Estimated by a model fitted to DFT

Sc(0001) on BN(0001) (layered boron nitride structure) was studied in surrogate r2SCAN+rVV10 (remark: this method failed its lab check), where its W$_{sep}$ equals 0.39 J/m^2.
monoclinic Ga$_2$O$_3$(100) with a rhombohedral LiPb(11$\bar{2}$0) overlayer was studied in surrogate r2SCAN+rVV10 (remark: this method failed a lab check: work of separation), where its W$_{sep}$ equals 0.73 J/m^2.
Within surrogate r2SCAN+rVV10, CaCu5-type YCo$_5$(0001) with a trigonal Ta$_2$C(01$\bar{1}$1) overlayer is found to have a W$_{sep}$ of 4.26 J/m^2.
orthorhombic V$_3$B$_4$(001) with an orthorhombic Cu$_3$Sn(021) overlayer was studied in surrogate r2SCAN+rVV10, where its W$_{sep}$ equals 3.44 J/m^2.